Crystal; Space group; Functional; Elastic stiffness constant C33 [GPa]
Mg3Zr2In5Pd5; P-62m; ML-DFT (r2SCAN); 134